Calculated results with some random noise added

Interstitial Mn carrying total charge +3 in polar orthorhombic HfO2 (unpaired electrons: 4) was studied in approximate HSE06 (remark: r2SCAN's barrier changed by +0.44 eV from the smaller supercell to the larger, so it may not be converged in the cell's size), where its rate-limiting migration barrier (along [0 0 1]) equals 2.64 eV.

O on N's site next to a vacancy of Ga in wurtzite GaN was studied in approximate HSE06, where its binding energy (positive if they attract) (Fermi level at mid-gap) equals 1.85 eV.

A nearest-neighbor pair of a P atom occupying a Si site and a Cl atom occupying a C site in 4H-SiC was studied in approximate HSE06, where its binding energy (positive if they attract) (Cl_C(-1) + P_Si(+1) + e⁻ → Cl_C–P_Si(-1)) equals 1.6 eV.

Within approximate HSE06, the Mg_B substitutional defect as a nearest neighbour of a vacancy on the B sublattice in h-BN (remark: Mg_B–v_B(-3) may not be converged; Mg_B–v_B can rearrange into a lower defect; v_B can rearrange into a lower defect) is found to have an energy gain upon Mg_B(-1) + v_B(-2) → Mg_B–v_B(-3) of 1.05 eV.

Within approximate HSE06, a carbon atom occupying a nitrogen site next to carbon at a nitrogen site in wurtzite AlN (space group P63mc) (remark: C_N–C_N(+3) may not be converged) is found to have a transition level below conduction band (+3/+2) of 5.27 eV.

Interstitial Sn carrying total charge 0 in LaAlO3 (space group R-3c) (rhombohedral) was studied in approximate r2SCAN (remark: r2SCAN's barrier changed by -0.60 eV from the smaller supercell to the larger, so it may not be converged in the cell's size), where its migration energy (in all three dimensions) equals 2.42 eV.

Within approximate HSE06, a nearest-neighbor pair of Si at a Zn site and Ga replacing a Zn atom in wurtzite ZnO (space group P63mc) is found to have a binding energy, neutral complex from neutral partners of -0.95 eV.

La_int carrying total charge +3 in SiGe, ordered as zinc blende (the real alloy is random) was studied in approximate r2SCAN (remark: In r2SCAN, at the highest saddle, a mostly empty level lies below the host's valence edge, so the defect may not quite hold this charge there; At the highest saddle the closed shell isn't the lowest electronic state), where its migration barrier (in all three dimensions) equals 0.97 eV.

The Cd monovacancy and the P_Te substitutional defect on neighbouring sites in zinc-blende CdTe was studied in approximate HSE06 (remark: P_Te–v_Cd(+3) can rearrange into a lower defect; the host may rearrange around P_Te–v_Cd(+1); P_Te–v_Cd can rearrange into a lower defect), where its E(+3/+1) − E_VBM equals 0.68 eV.

A nearest-neighbor pair of Nb replacing a Zr atom and Ge replacing a Zr atom in monoclinic ZrO2 was studied in approximate HSE06, where its ε(+1/-1) − E_V equals 3.58 eV.

Within approximate HSE06, sulfur substituting for silicon next to a vacant silicon site in diamond cubic Si (space group Fd-3m) is found to have an energy lowering upon pairing, S_Si(0) + v_Si(-1) → S_Si–v_Si(-1) of 2.81 eV.

Within approximate HSE06, a complex of Zr on the Si site and Zr on the Si site in alpha-quartz SiO2 is found to have an energy lowering upon pairing, Zr_Si(0) + Zr_Si(0) + h⁺ → Zr_Si–Zr_Si(+1) of 0.79 eV.

Within approximate HSE06, Al on Ga's site next to interstitial F in InGaZnO4 (space group P2/m) (an ordered alloy) (remark: Al_Ga–F_i can rearrange into a lower defect; F_i can rearrange into a lower defect) is found to have an equilibrium binding energy at mid-gap of 0.12 eV.

Within approximate HSE06, C on O's site next to Mg on Al's site in sapphire (Al2O3) (remark: C_O–Mg_Al(-3) has rearranged away from the named sites) is found to have a -2/-3 charge-state transition energy above the VBM of 5.37 eV.

A vacancy of O next to interstitial H in sinoite (Si2N2O) was studied in approximate HSE06, where its thermodynamic charge transition level (-1/-2) from the valence band equals 6.38 eV.

A V_Mg vacancy beside Ga on the Mg site in MgO (space group Fm-3m) was studied in approximate HSE06, where its location of ε(-1/-3) above the valence band edge equals 6.52 eV.

The Nb_W-O_Se complex in 2H-WSe2 was studied in approximate HSE06, where its transition level below conduction band (0/-1) equals 1.22 eV.

Interstitial Mo atoms in the +1 charge state in BAs (space group F-43m) (zinc-blende, unpaired electrons: 1) was studied in approximate HSE06 (remark: If the spin changes on the way, to 3 unpaired electrons, the barrier in r2SCAN could be as low as 3.10 eV; If the spin changes on the way, to 3 unpaired electrons, the barrier in HSE06 could be as low as 3.05 eV), where its migration barrier (in all three dimensions) equals 3.14 eV.

A H atom at an interstitial site beside a H atom at an interstitial site in alpha-SnO (space group P4/nmm) was studied in approximate HSE06, where its neutral-state association energy equals 1.24 eV.

Within approximate HSE06, Zn substituting for In next to a vacancy on the O site in cubic In2O3 is found to have a neutral-state association energy of 3.22 eV.

The In interstitial in charge state +3 in zinc-blende ZnTe was studied in approximate r2SCAN (remark: In r2SCAN a form with the displaced host atom further from the guest, or the host further rearranged, lies up to 0.9 eV below the lowest compact form), where its long-range migration barrier (in all three dimensions) equals 0.64 eV.

Vanadium hopping between interstitial positions in β-silicon nitride (2+ charge state, unpaired electrons: 3) was studied in approximate hybrid DFT (HSE06), where its migration barrier (along [0 0 1]) equals 1.1 eV.

Within approximate HSE06, Si on the As site beside Be on the Ga site in zinc-blende GaAs is found to have a binding energy (positive if they attract) (Fermi level at the conduction band's bottom) of -0.46 eV.

Within approximate HSE06, one Mg atom in place of a host Ga atom with the Zn_Ga substitutional defect as its nearest neighbour in β-Ga2O3 is found to have a -1/-2 thermodynamic level (from VBM) of 1.2 eV.